These calculated values have been blurred a little, so none is exact.

The approximate r2SCAN meta-GGA value of the impurity energy difference (In0.5Al0.5As bulk minus In0.5Ga0.5As bulk) for Zn substituting for Al, Ga or In at the In0.5Al0.5As/In0.5Ga0.5As(001) interface (1.44·10¹⁴ at./cm²) is 0.1 eV.
The short answer is that the approximate r2SCAN meta-GGA impurity energy difference (AlN bulk minus GaN bulk) for As replacing N at the interface between AlN and the GaN(0001) substrate (2.85·10¹⁴ at./cm²) is 1.52 eV.
If you need the dopant energy in bulk Ge relative to bulk Si0.25Ge0.75 for Na as an interstitial at the interface of Ge on Si0.25Ge0.75(001) (1.59×10¹⁴ per cm²) (remark: the alloy is an ordered stand-in), approximate r2SCAN meta-GGA gives 0.0 eV.
Applied to Cl_i at the In0.5Al0.5P/In0.5Ga0.5P(001) heterointerface (1.55·10¹⁴ at./cm²), approximate r2SCAN meta-GGA gives the impurity energy difference (In0.5Al0.5P bulk minus In0.5Ga0.5P bulk) as 0.06 eV.
Note that the approximate HSE06 hybrid DFT dopant energy in bulk Ge relative to bulk Si0.25Ge0.75 for Na as an interstitial at the interface of Ge on Si0.25Ge0.75(001) (1.59×10¹⁴ per cm²) (remark: the alloy is an ordered stand-in) is about 0.1 eV.
The table lists the approximate r2SCAN meta-GGA E(impurity in Si0.75Ge0.25) − E(impurity in Si) for C in place of Ge or Si at the interface of Si0.75Ge0.25 on Si(110) (1.19×10¹⁴ per cm²) (remark: the alloy is an ordered stand-in) as about -0.13 eV.
Property: impurity energy difference (In0.5Al0.5As bulk minus In0.5Ga0.5As bulk); system: Sn substituting for Al, Ga or In at the In0.5Al0.5As/In0.5Ga0.5As(001) interface (1.44·10¹⁴ at./cm²); approximate HSE06 hybrid DFT value: about 0.1 eV.
Approximate HSE06 hybrid DFT | substitutional C on Ge or Si sites at the Si0.5Ge0.5/Si(110) interface (1.19·10¹⁴ at./cm²) (remark: the alloy is an ordered stand-in) | E(impurity in Si0.5Ge0.5) − E(impurity in Si) | about 0.0 eV
With approximate r2SCAN meta-GGA, the E(impurity in Si0.5Ge0.5) − E(impurity in Si) for substitutional Mg on Ge or Si sites at the Si0.5Ge0.5/Si(111) interface (1.95·10¹⁴ at./cm²) (remark: the alloy is an ordered stand-in) is -0.56 eV.
The approximate HSE06 hybrid DFT prediction for the impurity energy difference (In0.5Al0.5As bulk minus In0.5Ga0.5As bulk) of Mg substituting for Al, Ga or In at the In0.5Al0.5As/In0.5Ga0.5As(001) interface (1.44·10¹⁴ at./cm²) is about 0.13 eV.
The approximate r2SCAN meta-GGA functional places the impurity energy in bulk germanium relative to bulk silicon for Be replacing Ge or Si at the interface between Ge and the Si(001) substrate (1.69·10¹⁴ at./cm²) at -1.3 eV.
Our approximate HSE06 hybrid DFT estimate of the impurity energy difference (In0.25Ga0.75N bulk minus GaN bulk) for F as an interstitial at the interface of In0.25Ga0.75N on GaN(0001) (2.85×10¹⁴ per cm²) is -0.6 eV.
When Mg substituting for Al, Ga or In at the In0.5Al0.5As/In0.5Ga0.5As(001) interface (1.44·10¹⁴ at./cm²) is treated with approximate HSE06 hybrid DFT, the impurity energy difference (In0.5Al0.5As bulk minus In0.5Ga0.5As bulk) is 0.06 eV.
The short answer is that the approximate r2SCAN meta-GGA impurity energy difference (In0.5Ga0.5As bulk minus InP bulk) for F_i at the In0.5Ga0.5As/InP(001) heterointerface (1.43·10¹⁴ at./cm²) is -0.11 eV.
What does approximate r2SCAN meta-GGA give for the impurity energy difference (AlAs bulk minus GaAs bulk) of Sb replacing As at the interface between AlAs and the GaAs(001) substrate (1.56·10¹⁴ at./cm²)? 0.4 eV.
